Values estimated by a neural network for known or invented materials (not first-principles results):

Compound & Functional & Valence band offset E_v(film) − E_v(substrate) [eV] \\
\hline
cubic rubidium chloride (100)/rhombohedral cadmium cyanamide (01-12) heterojunction & ML-r2SCAN+rVV10 with HSE06 band edges & -2.0 \\
cubic chromium nitride (100)/rhombohedral Ba3Nb2O8(01-15) heterojunction & ML-r2SCAN+rVV10 with HSE06 band edges & 3.2 \\